Q: What does ML-r²SCAN+rVV10 with HSE06 band edges give for a film of Ca<sub>4</sub>As<sub>2</sub>O(101) on Ag<sub>2</sub>SiO<sub>3</sub>(001)?
A: The VBM of Ca<sub>4</sub>As<sub>2</sub>O relative to Ag<sub>2</sub>SiO<sub>3</sub> is 1.38 eV.

Task: estimate the ML-r²SCAN+rVV10 with HSE06 band edges result for Cmcm InPO4(010) on R-3c IrF3(01-12).
Answer: VBM of InPO<sub>4</sub> relative to IrF<sub>3</sub> -1.94 eV

Task: estimate the ML-r²SCAN+rVV10 with HSE06 band edges result for Fm-3m GeTe(100) on I-4 Cu2ZnSnS4(100).
Answer: VBM of GeTe relative to Cu<sub>2</sub>ZnSnS<sub>4</sub> 1.05 eV

Task: estimate the ML-r²SCAN+rVV10 with HSE06 band edges result for a film of MoSe<sub>2</sub>(0001) on LaRhO<sub>3</sub>(110).
Answer: VBM of MoSe<sub>2</sub> relative to LaRhO<sub>3</sub> -0.09 eV

Q: What does ML-r²SCAN+rVV10 with HSE06 band edges give for a film of BaCu<sub>2</sub>O<sub>2</sub>(001) on Si<sub>3</sub>Ge(112) [diamond structure (110)]?
A: The VBM of BaCu<sub>2</sub>O<sub>2</sub> relative to Si<sub>3</sub>Ge is -1.00 eV.

Task: estimate the ML-r²SCAN+rVV10 with HSE06 band edges result for a film of c-BN(110) on CuGaSe<sub>2</sub>(101).
Answer: VBM of BN relative to CuGaSe<sub>2</sub> -2.38 eV

Q: What does ML-r²SCAN+rVV10 with HSE06 band edges give for a film of cubic SrZrO<sub>3</sub>(110) on CdBr<sub>2</sub>(0001) [4H polytype], fit 2?
A: The VBM of SrZrO<sub>3</sub> relative to CdBr<sub>2</sub> is 1.11 eV.

Q: What does ML-r²SCAN+rVV10 with HSE06 band edges give for a film of RbLuS<sub>2</sub>(10-14) on AgScO<sub>2</sub>(0001)?
A: The VBM of RbLuS<sub>2</sub> relative to AgScO<sub>2</sub> is -0.46 eV.

Q: What does ML-r²SCAN+rVV10 with HSE06 band edges give for a film of MgSe<sub>2</sub>(100) on InSb(110)?
A: The VBM of MgSe<sub>2</sub> relative to InSb is -1.08 eV.

Q: What does ML-r²SCAN+rVV10 with HSE06 band edges give for a film of SrF<sub>2</sub>(111) on SiC(110) [F-43m]?
A: The VBM of SrF<sub>2</sub> relative to SiC is -5.12 eV.

Task: estimate the ML-r²SCAN+rVV10 with HSE06 band edges result for a film of MgTi<sub>2</sub>O<sub>5</sub>(001) on MgB<sub>9</sub>N(0001).
Answer: VBM of MgTi<sub>2</sub>O<sub>5</sub> relative to MgB<sub>9</sub>N -2.89 eV

Q: What does ML-r²SCAN+rVV10 with HSE06 band edges give for a film of MgF<sub>2</sub>(110) on Rb<sub>2</sub>PbCl<sub>6</sub>(110)?
A: The VBM of MgF<sub>2</sub> relative to Rb<sub>2</sub>PbCl<sub>6</sub> is -2.62 eV.